These calculated values have been blurred a little, so none is exact

Within approximate HSE06, Be at an Al site paired with Ca on the Al site in wurtzite AlN (remark: the host may rearrange around Be_Al–Ca_Al(+1)) is found to have an energy lowering upon pairing, Be_Al(0) + Ca_Al(+1) → Be_Al–Ca_Al(+1) of 1.06 eV.

A nearest-neighbor pair of Ta replacing a Hf atom and Mg replacing a Hf atom in Hf0.5Zr0.5O2 in hafnia's polar orthorhombic form, with Hf and Zr in alternate (001) planes was studied in approximate HSE06 (remark: the host may rearrange around Mg_Hf–Ta_Hf(+1); the host may rearrange around Mg_Hf(0)), where its binding energy (positive if they attract) (Mg_Hf(0) + Ta_Hf(+1) → Mg_Hf–Ta_Hf(+1)) equals 0.34 eV.

Within approximate HSE06, As on Si's site next to Ga on Si's site in quartz (SiO2) (space group P3221) is found to have a pair binding energy at total charge 0 of 1.29 eV.

An interstitial H atom and Cl on the O sublattice side by side in cuprite Cu2O was studied in approximate HSE06 (remark: the host may rearrange around Cl_O(-1)), where its binding energy (positive if they attract) (Cl_O(-1) + H_i(0) → Cl_O–H_i(-1)) equals 1.16 eV.

N at a site normally held by As adjacent to substitutional Zn on the Ga site in zinc-blende GaAs (space group F-43m) was studied in approximate HSE06, where its binding energy for all-neutral constituents equals 0.22 eV.

Within approximate HSE06, P at a Si site next to a F atom at an interstitial site in 4H-SiC (space group P63mc) is found to have an energy lowering upon pairing, P_Si(+1) + F_i(-1) → P_Si–F_i(0) of 0.11 eV.

Ag on Zn's site next to interstitial Li in zincite (ZnO) was studied in approximate HSE06, where its neutral complex dissociation energy equals 2.77 eV.

Substitutional Zn on the Sn site and substitutional Al on the Sn site side by side in rutile SnO2 (space group P42/mnm) was studied in approximate HSE06 (remark: the host may rearrange around Al_Sn–Zn_Sn(0); the host may rearrange around Zn_Sn(+2)), where its binding energy (Fermi level at the valence band's top) equals 0.42 eV.